Predictions of a model fitted to DFT for real and hypothetical materials.

## Y2MgS4 in Pnma, (101) surface
ML-r2SCAN+rVV10 results
VBM depth below vacuum: 5.74 eV

## Bi2TiGe3 in P4/mmm, tetragonal
ML-r2SCAN results
elastic shear modulus: 25.7 GPa

## YAl4N5 in P21, monoclinic
ML-GW (G₀W₀@r2SCAN) results
estimated E_gap: 4.62 eV

## SnGeSeS in C2/m, monoclinic, temperature: 300
ML-r2SCAN+rVV10 results
mean κ_lat at 300 K with no phonon–isotope scattering (r2SCAN phonon BTE): 2.48 W/m·K

## bismuth(0001) coating on andalusite-type Al2SiO5(101)
ML-r2SCAN+rVV10 results
remark: this method failed a lab check
work of interfacial separation per unit area: 0.28 J/m2

## ordered inverse spinel magnesium gallium oxide in P4122, tetragonal, Pb atom occupying an O lattice site (PbO), under the most favorable growth conditions for the defect
ML-r2SCAN with HSE06 band edges results
remark: further charges may be stable
defect formation energy E^f for a mid-gap Fermi level: 4.24 eV

## Nb2V3Rh in P63/mmc
ML-r2SCAN results
electron-phonon resistivity at 300 K: 64 μΩ·cm

## amorphous SiO2/BaO-doped WO3 (19 mol% SiO2 and 5 mol% BaO)
ML-r2SCAN+rVV10 results
remark: a learned potential made the glass
modulus of elasticity: 37.9 GPa

## Ti8IrGa2 in Immm, orthorhombic
ML-r2SCAN results
unscreened plasma frequency: 1.84 eV

## Al0.5625Ga0.4375As0.6875Sb0.3125/In0.3125Al0.1875Ga0.5As heterojunction on GaAs(001)
ML-HSE06 + SOC results
remark: this method failed a lab check
band offset CBM(In0.3125Al0.1875Ga0.5As) − CBM(Al0.5625Ga0.4375As0.6875Sb0.3125): -0.36 eV

## amorphous Ga61Ge8Te31
ML-r2SCAN+D3 results
remark: a learned potential made the glass
estimated band gap excluding tail states: 1.37 eV

## Mg2SrO3(10-12) surface in P-3m1, trigonal
ML-r2SCAN results
surface energy σ: 0.61 J/m2